Values estimated by a neural network for known or invented materials (not first-principles results):

| compound | space group | functional | efficiency of an ideal solar cell 0.5 μm thick by direct absorption [%] |
|---|---|---|---|
| CsNdBe2Cl8 | No. 148 | ML-r²SCAN shifted to the HSE06 gap with spin–orbit coupling | 0.0 |
| NaBaVF6 | P312 | ML-r²SCAN+U shifted to the HSE06 gap | 0.1 |
| NaAcNH | No. 129 | ML-r²SCAN shifted to the HSE06 gap | 13.0 |
| Ba8Ca12Te15S5 | No. 4 | ML-r²SCAN+rVV10 shifted to the HSE06 gap | 6.4 |
| CsK6Rb2Bi3Cl18 | No. 2 | ML-r²SCAN+rVV10 shifted to the HSE06 gap | 0.0 |
| C16H10I2Bi2O4 | No. 14 | ML-r²SCAN+rVV10 shifted to the HSE06 gap | 4.2 |
| GeF5TeSBr3 | No. 1 | ML-r²SCAN+rVV10 shifted to the HSE06 gap | 3.2 |
| K2LiC4I2F4 | No. 1 | ML-r²SCAN shifted to the HSE06 gap | 1.7 |
| C15H10BBrF2N2 | No. 2 | ML-r²SCAN+rVV10 shifted to the HSE06 gap | 17.4 |
| Bi3In5O12 | No. 230 | ML-r²SCAN shifted to the HSE06 gap | 0.3 |
| Na2Si4O9 | No. 14 | ML-r²SCAN shifted to the HSE06 gap | 0.0 |
| TmVO2(SeO3)2 | Aem2 | ML-r²SCAN shifted to the HSE06 gap | 6.3 |
| Rb3TlS3 | No. 14 | ML-r²SCAN shifted to the HSE06 gap | 6.1 |
| Na2AgLuF6 | R3 | ML-r²SCAN shifted to the HSE06 gap | 0.0 |
| Rb2AgCoO4 | No. 38 | ML-r²SCAN+U shifted to the HSE06 gap | 4.3 |
| C7H12ClNO | P-1 | ML-r²SCAN+rVV10 shifted to the HSE06 gap | 0.0 |
| NaMgScF6 | No. 163 | ML-r²SCAN+U shifted to the HSE06 gap | 0.0 |
| Tl2RhAsF6 | No. 2 | ML-r²SCAN+U shifted to the HSE06 gap | 5.1 |
| Na4Al3Si3O12Br | No. 218 | ML-r²SCAN shifted to the HSE06 gap | 0.0 |
| C14H10N4 | P21/c | ML-r²SCAN+rVV10 shifted to the HSE06 gap | 0.7 |
| MgSc2Se2O2 | No. 2 | ML-r²SCAN+rVV10 shifted to the HSE06 gap | 2.7 |
| CaBi4Se6 | No. 1 | ML-r²SCAN+rVV10 shifted to the HSE06 gap | 21.6 |
| EuSi(PO4)2 | No. 12 | ML-r²SCAN shifted to the HSE06 gap | 0.3 |
| CrI | P3m1 | ML-r²SCAN shifted to the HSE06 gap with spin–orbit coupling | 22.5 |
| Y(O2)S2 | No. 2 | ML-r²SCAN+rVV10 shifted to the HSE06 gap | 10.0 |
| NaCr2CuO8 | No. 119 | ML-r²SCAN+U shifted to the HSE06 gap | 18.9 |
| MgMnCu11O20 | No. 178 | ML-r²SCAN+U shifted to the HSE06 gap | 24.6 |
| Ca5Y3Mn3Ti5O24 | No. 1 | ML-r²SCAN+U shifted to the HSE06 gap | 14.2 |
| GeSe | No. 139 | ML-r²SCAN shifted to the HSE06 gap with spin–orbit coupling | 5.5 |
| LaGdIn2Se4 | No. 10 | ML-r²SCAN+rVV10 shifted to the HSE06 gap | 14.1 |
| Tl2NiAsF6 | No. 2 | ML-r²SCAN+U shifted to the HSE06 gap | 9.7 |
| Sr2GeBr6 | No. 14 | ML-r²SCAN+rVV10 shifted to the HSE06 gap | 0.1 |